Compound & Symmetry & Theory & Remark & Top optical phonon [cm⁻¹] \\
\hline
monoclinic MnRaP₄O₁₂ & C2/c & ML-r2SCAN+U & without LO-TO splitting & 1316 \\